H_{i} in C14H11N3O2S (space group P-1, triclinic) was studied in ML-hybrid DFT (HSE06) (remark: further charges may be stable), where its (+/0) thermodynamic transition level above the valence band edge equals 1.4 eV.

Within ML-r2SCAN with HSE06 band edges, V_{Rh} in Rh2CdO4 (space group I41/a, tetragonal) (remark: further charges may be stable) is found to have a (+/0) thermodynamic transition level above the valence band edge of 0.6 eV.

Si_{Al} in CuAlO2 (space group R-3m, rhombohedral) was studied in ML-r2SCAN with HSE06 band edges (remark: further charges may be stable), where its (+/0) thermodynamic transition level above the valence band edge equals 3.3 eV.

S_{Br} in PrOBr (space group P4/nmm, tetragonal) was studied in ML-hybrid DFT (HSE06) (remark: further charges may be stable; 4f levels left out), where its (+/0) thermodynamic transition level above the valence band edge equals 1.5 eV.